{"formula": "hexagonal Y₂Au₁₂Si₇ (yttrium gold silicide)", "sg": "P6̄, no. 174", "case": "neutral Si-site vacancy (V_Si), under silicon-rich conditions", "xc": "ML-DFT (r2SCAN)", "defect formation enthalpy ΔHf [eV]": 0.07}